Calculated results with some random noise added

InP, Cr interstitial with charge +1, zinc-blende, unpaired electrons: 5; approximate r2SCAN; energy barrier for diffusion (excluding formation) (in all three dimensions) 0.9 eV